Properties predicted by machine learning for materials that may not exist (not calculations)

According to ML-r²SCAN+rVV10, the CaSrO2(010) surface (space group #59) has a valence band maximum below the vacuum level of 3.9 eV.